{"formula": "Ag₂CdSnSe₂S₂", "sg": "Fmm2, no. 42", "xc": "ML-r²SCAN+rVV10 and r²SCAN", "Fröhlich α (electrons)": 0.212}
{"formula": "Pd₂VAl", "sg": "P4/mmm, no. 123", "xc": "ML-r²SCAN", "imaginary part of the dielectric constant due to interband transitions at 0.5 eV": 52}
{"formula": "Pt₂As₃", "sg": "C2/m, no. 12", "xc": "ML-r²SCAN", "minimum plasma frequency [eV]": 2.74}
{"formula": "Mn2AsSb", "sg": "Pnma", "xc": "ML-r²SCAN", "modulus of the electron spin polarization P(EF) [%]": 27.1}